- MgAlSiN3 [Cc], Al on Si's site: ML-r²SCAN with HSE06 band edges (remark: further charges may be stable) charge-state transition level (-/0) referenced to the VBM 1.01 eV
- Cd₇ZnTe₈ [F-43m, #216], Li_Cd: ML-r²SCAN+rVV10 with HSE06 band edges (remark: further charges may be stable) charge-state transition level (-/0) referenced to the VBM 0.06 eV